# Output of a DFT surrogate for materials that may not exist

With ML-r2SCAN+rVV10, we obtain for La3NTe3 (C2/m, monoclinic) a hole effective mass m_p* of 0.84 m0.